Estimated by a model fitted to DFT

Feᵢ-Oᵢ in hafnium(IV) oxide (Pca2₁) was studied in ML-predicted hybrid DFT (HSE06), where its pair binding energy (positive means attraction) for (Feᵢ–Oᵢ)•••• formed from Feᵢ•••• + Oᵢ× equals 0.32 eV.